ML estimates for real and hypothetical materials:

According to ML-r2SCAN+rVV10 with HSE06 band edges, Hf at the Nb position (Hf_{Nb}) in Au3NbTe4 in P-43m (remark: further charges may be stable) has a transition level above valence band (0/-1) of 0.03 eV.
According to ML-HSE06 hybrid DFT, C on As's site in Mg2Si2As3P in C2 (remark: further charges may be stable) has a transition level above valence band (0/-1) of 0.09 eV.
At the ML-r2SCAN with HSE06 band edges level, N on Se's site in Cd2SnSe3 in Cc (remark: further charges may be stable) shows a transition level above valence band (0/-1) of 0.02 eV.
According to ML-HSE06 hybrid DFT, an As self-interstitial (As_{i}) in zinc silicon diarsenide (ZnSiAs2) in I-42d (remark: further charges may be stable) has a transition level above valence band (0/-1) of 1.07 eV.
At the ML-r2SCAN with HSE06 band edges level, C at the N position (C_{N}) in magnesium germanium nitride (MgGeN2) in I-42d (remark: further charges may be stable) shows a transition level above valence band (0/-1) of 2.06 eV.
At the ML-r2SCAN with HSE06 band edges level, Mg at the Ga position (Mg_{Ga}) in gallium mononitride (GaN) in P6_3mc (remark: further charges may be stable) shows a transition level above valence band (0/-1) of 0.31 eV.
At the ML-r2SCAN+rVV10 with HSE06 band edges level, Mg on Ga's site in InGaP2 in P-4m2 (remark: further charges may be stable) shows a transition level above valence band (0/-1) of 0.03 eV.
At the ML-HSE06 hybrid DFT level, Co at the Mg position (Co_{Mg}) in Li2Mg3SnP4 in P-3m1 (remark: further charges may be stable) shows a transition level above valence band (0/-1) of 0.99 eV.
At the ML-r2SCAN with HSE06 band edges level, Co at the Sn position (Co_{Sn}) in magnesium tin nitride (MgSnN2) in I-42d (remark: further charges may be stable) shows a transition level above valence band (0/-1) of 1.82 eV.
According to ML-HSE06 hybrid DFT, C vacancy in Nb2Cd3In2C2O13 in C2/m (remark: further charges may be stable) has a transition level above valence band (0/-1) of 1.27 eV.
According to ML-r2SCAN with HSE06 band edges, Li on Cd's site in Na14Cd2O9 in P-3 (remark: further charges may be stable) has a transition level above valence band (0/-1) of 1.65 eV.
According to ML-DD-RSH-CAM, Li at the Hg position (Li_{Hg}) in ordered Hg0.25Cd0.75Te in I-42m (remark: further charges may be stable) has a transition level above valence band (0/-1) of 0.01 eV.
At the ML-r2SCAN+rVV10 with HSE06 band edges level, As at the Se position (As_{Se}) in BiAl2Se4 in P4/nnc (remark: further charges may be stable) shows a transition level above valence band (0/-1) of 0.83 eV.
At the ML-r2SCAN+rVV10 with HSE06 band edges level, N on Au's site in CuAu2TaS4 in P-42m (remark: further charges may be stable) shows a transition level above valence band (0/-1) of 1.28 eV.
At the ML-r2SCAN with HSE06 band edges level, Cr at the Mg position (Cr_{Mg}) in ordered Mg0.25Zn0.75Se in P-43m (remark: further charges may be stable) shows a transition level above valence band (0/-1) of 2.31 eV.
At the ML-r2SCAN+rVV10 with HSE06 band edges level, As at the Te position (As_{Te}) in BiSiTe3 in R-3 (remark: further charges may be stable) shows a transition level above valence band (0/-1) of 0.00 eV.
According to ML-r2SCAN+rVV10 with HSE06 band edges, N at the Si position (N_{Si}) in Sr2GaSiP in P2_1/m (remark: further charges may be stable) has a transition level above valence band (0/-1) of 0.38 eV.
At the ML-r2SCAN+rVV10 with HSE06 band edges level, Ge at the As position (Ge_{As}) in arsenic(III) selenide (As2Se3) in P2_1/c (remark: further charges may be stable) shows a transition level above valence band (0/-1) of 0.76 eV.
According to ML-r2SCAN with HSE06 band edges, C at the O position (C_{O}) in α-pentalithium aluminate (remark: further charges may be stable) has a transition level above valence band (0/-1) of 4.42 eV.
According to ML-r2SCAN with HSE06 band edges, N at the Se position (N_{Se}) in CuMg2GaSe4 in I-42m (remark: further charges may be stable) has a transition level above valence band (0/-1) of 0.70 eV.
At the ML-r2SCAN with HSE06 band edges level, a S-site vacancy (V_{S}) in Cu2InBS4 in I-4 (remark: further charges may be stable) shows a transition level above valence band (0/-1) of 1.96 eV.
According to ML-DD-RSH-CAM, Ga at the Ti position (Ga_{Ti}) in TiSnO4 in I4_1md (remark: further charges may be stable) has a transition level above valence band (0/-1) of 1.18 eV.
At the ML-DD-RSH-CAM level, a Se-site vacancy (V_{Se}) in MgMnSe2 in P-4m2 (remark: further charges may be stable) shows a transition level above valence band (0/-1) of 3.82 eV.
At the ML-HSE06 hybrid DFT level, interstitial H in Ca2Mg2GeSi in P4mm (remark: further charges may be stable) shows a transition level above valence band (0/-1) of 0.21 eV.